formula & symmetry & functional & ΔEf with SOC [eV/atom] \\
\hline
monoclinic AtCs₂O₆Rb₃ & C2/m & ML-r2SCAN & -1.17 \\
CsTl4Br2Cl3 & Pnma & ML-r²SCAN+rVV10 & -1.24 \\
tetragonal Mg₂P₂Pd₅Si & P4/mbm & ML-r2SCAN & -0.61 \\
cubic Ge₂InSb & Fm3̄m & ML-r²SCAN+rVV10 & 0.16 \\
tetragonal BiGa₅S₂ & I4/mcm & ML-r2SCAN & -0.21 \\
orthorhombic CoK₂S₄W & Fddd & ML-r²SCAN+rVV10 & -0.98 \\
BiBeO(PO4) & P31 & ML-r2SCAN & -2.25 \\
monoclinic Au₃CoRu₂Ta₃ & C2 & ML-r2SCAN & -0.19 \\
tetragonal AuPt₂Zn₅ & I4/mmm & ML-r2SCAN & -0.37 \\
orthorhombic Ag₃O₂Tl & Pnma & ML-r2SCAN & -0.33 \\
Sr3Ni8Sn & P3m1 & ML-r2SCAN & -0.03 \\
tetragonal MnRu₂Zn₃ & P4/mmm & ML-r2SCAN & -0.08 \\
monoclinic AgLa₄SeTe₂ & P2/m & ML-r²SCAN+rVV10 & -1.50 \\
MgZr6Ta3Ag2 & Pmmm & ML-r2SCAN & 0.02 \\
tetragonal Ag₂Mg₇Rh₄Sb₈Tc₂ & I4̄m2 & ML-r2SCAN & -0.41 \\
monoclinic Ce₃O₁₉RuTa₅ & P2₁/c & ML-r2SCAN & -3.17 \\